Machine-learning estimates, not calculations

| Compound | Space group | Case | Functional | Result |
|---|---|---|---|---|
| cubic GaP | - | interstitial C next to interstitial Fe | surrogate HSE06 | energy gain upon C_i(-2) + Fe_i(0) → C_i–Fe_i(-2) 0.9 eV |
| silicon | - | Mn_i defect immediately neighbouring the Mn interstitial | ML-HSE06 | fixed-charge binding energy for Mn_i(0) + Mn_i(0) → Mn_i–Mn_i(0) 1.13 eV |
| 4H-SiC | - | Zr replacing a Si atom beside S at a C site | ML-predicted HSE06 | Fermi-level-dependent binding energy at the conduction band's bottom 1.14 eV |
| 2H-MoS2 | P63/mmc | C_Mo substitutional defect directly beside the Ga-on-S substitution | surrogate HSE06 | binding energy (positive if they attract) (C_Mo(0) + Ga_S(0) → C_Mo–Ga_S(0)) 1.89 eV |
| zinc-blende InP | F-43m | Ag on In's site next to interstitial Cl | ML-HSE06 | pair binding energy for a Fermi level at the conduction band's bottom 0.07 eV |
| germanium | - | magnesium at a germanium site next to phosphorus in place of one germanium atom | ML-predicted HSE06 | neutral complex dissociation energy 1.84 eV |
| A-type La2O3 | - | complex of a K_i interstitial and a Mn interstitial | ML-predicted HSE06 | binding energy at E_F = the conduction band's bottom 0.27 eV |
| SiGe, ordered as zinc blende (the real alloy is random) | - | first-neighbour pair formed by the Bi-on-Si substitution and the N_Ge substitutional defect | surrogate HSE06 | Fermi-level-dependent binding energy at the valence band's top 0.34 eV |